These calculated values have been blurred a little, so none is exact

Formula	System	Method	Remark	Binding energy for E_F pinned at the conduction band's bottom [eV]
baddeleyite-type HfO2	complex of a F interstitial and interstitial H	approximate HSE06	F_i–H_i can rearrange into a lower defect; F_i can rearrange into a lower defect	0.31